# Properties predicted by machine learning for possibly hypothetical materials (not simulated directly)

ML-HSE06 + spin-orbit coupling predicts that the InP/In₀.₁₈₇₅Al₀.₇₅Ga₀.₀₆₂₅As₀.₈₁₂₅Sb₀.₁₈₇₅ heterojunction, pseudomorphic on InP(110) (remark: this method failed a lab check) has a valence-band edge of InP above that of In₀.₁₈₇₅Al₀.₇₅Ga₀.₀₆₂₅As₀.₈₁₂₅Sb₀.₁₈₇₅ of -0.33 eV.

ML-HSE06 + spin-orbit coupling predicts that In0.875Ga0.125As/In0.875Ga0.125P on In0.125Al0.0625Ga0.8125As(001) (remark: this method failed a lab check) has a valence-band edge of In₀.₈₇₅Ga₀.₁₂₅As above that of In₀.₈₇₅Ga₀.₁₂₅P of 0.63 eV.